Zn(0001) on W2B(101) (CuAl2 structure) by ML-r2SCAN+rVV10 (remark: this method failed a lab check) -> Wad (capped at 2γ_metal) 1.1 J m⁻²